Estimated by a model fitted to DFT

## hexagonal Nb₃S₄ (101̄0) on top of tetragonal Na₄OI₂ (001)
estimated r2SCAN+rVV10 results
remark: this method failed a lab check: work of separation
work of separation: 0.57 J/m²

## Be(0001) on IrSi(011) (MnP structure)
estimated r2SCAN+rVV10 results
remark: this method has passed no lab check, and failed one on pairs that react
work of separation: 2.86 J/m²

## P4/mmm CoPt(100) on R3c BiAlO3(11-20)
estimated r2SCAN+rVV10 results
remark: this method failed a lab check: work of separation
work of separation: 2.36 J/m²

## cubic TiIr₃ (110) on top of orthorhombic Bi₂SiO₅ (110)
estimated r2SCAN+rVV10 results
remark: this method failed a lab check: work of separation
work of separation: 2.46 J/m²

## P63/mmc Ti2AlC(0001) on Im-3m Nb(111)
estimated r2SCAN+rVV10 results
work of separation: 3.86 J/m²

## trigonal Ta₂N (0001) on top of orthorhombic InS (010)
estimated r2SCAN+rVV10 results
remark: this method failed a lab check: work of separation
work of separation: 3.74 J/m²

## hexagonal Nb₃S₄ (112̄0) on top of cubic SrTe (100)
estimated r2SCAN+rVV10 results
remark: this method failed a lab check: work of separation
work of separation: 0.38 J/m²

## rhombohedral PtTe (0001) on top of orthorhombic CuTe (001)
estimated r2SCAN+rVV10 results
work of separation: 0.35 J/m²

## tetragonal TiAl (001) on top of cubic Co₂FeGa (100)
estimated r2SCAN+rVV10 results
work of separation: 5.84 J/m²

## cubic Na (110) on top of orthorhombic Cu₃Ge (001)
estimated r2SCAN+rVV10 results
work of separation: 1.29 J/m²

## tetragonal TaNi₂ (001) on top of cubic Co₂FeAl (110)
estimated r2SCAN+rVV10 results
work of separation: 4.32 J/m²

## hexagonal NbAu₂ (112̄0) on top of cubic HfMo₂ (100)
estimated r2SCAN+rVV10 results
work of separation: 4.54 J/m²